Estimated by a model fitted to DFT

P42/mnm RuO2(101) on P63/mmc BaAgP(0001); ML-estimated r²SCAN+rVV10 (remark: this method failed a lab check: work of separation); work of interfacial separation: 1.1 J/m2
Pnma LaAsTe(001) on P63mc ZnS(10-10); ML-estimated r²SCAN+rVV10; work of interfacial separation: 0.7 J/m2
Fd-3m Bi2Ru2O7(111) on Pm-3m FeRh(111); ML-estimated r²SCAN+rVV10; work of interfacial separation: 3 J/m2
ScAl3(111) on MgCl2(0001); ML-estimated r²SCAN+rVV10 (remark: this method failed a lab check: work of separation); work of interfacial separation: 0.2 J/m2